{"compound": "amorphous Nb82P12B6 oxide", "method": "ML-r2SCAN+rVV10", "remark": "a learned potential made the glass", "ρ [g/cc]": 3.8}
{"compound": "melt-quenched amorphous Si0.55B0.26Ge0.19OxNy (N/(N+O) = 0.43)", "method": "ML-r2SCAN+rVV10", "remark": "a learned potential made the glass", "ρ [g/cc]": 2.8}
{"compound": "amorphous Si53Se47", "method": "ML-r2SCAN+rVV10", "remark": "a learned potential made the glass", "ρ [g/cc]": 3.2}
{"compound": "melt-quenched amorphous Ta0.92Si0.08O2.46", "method": "ML-r2SCAN+rVV10", "remark": "a learned potential made the glass", "ρ [g/cc]": 7.0}
{"compound": "amorphous Si53Bi37Sc10 oxide", "method": "ML-r2SCAN+rVV10", "remark": "a learned potential made the glass", "ρ [g/cc]": 5.1}
{"compound": "a-Fe56Hf38Ta6", "method": "ML-r²SCAN", "remark": "a learned potential made the glass", "ρ [g/cc]": 11.8}
{"compound": "melt-quenched amorphous La0.88Y0.12O1.5", "method": "ML-r2SCAN+rVV10", "remark": "a learned potential made the glass", "ρ [g/cc]": 6.1}
{"compound": "melt-quenched amorphous Zr0.49Al0.38Ga0.13O1.745", "method": "ML-r2SCAN+rVV10", "remark": "a learned potential made the glass", "ρ [g/cc]": 4.7}
{"compound": "melt-quenched amorphous Zn0.58Ta0.32Ga0.1O1.53", "method": "ML-r2SCAN+rVV10", "remark": "a learned potential made the glass", "ρ [g/cc]": 6.7}
{"compound": "melt-quenched amorphous Hf0.43Sn0.36Ge0.21O2", "method": "ML-r2SCAN+rVV10", "remark": "a learned potential made the glass", "ρ [g/cc]": 7.3}
{"compound": "amorphous S72Ge11Te17", "method": "ML-r2SCAN+rVV10", "remark": "a learned potential made the glass", "ρ [g/cc]": 3.1}
{"compound": "melt-quenched amorphous P0.55Zr0.45O2.275", "method": "ML-r2SCAN+rVV10", "remark": "a learned potential made the glass", "ρ [g/cc]": 3.6}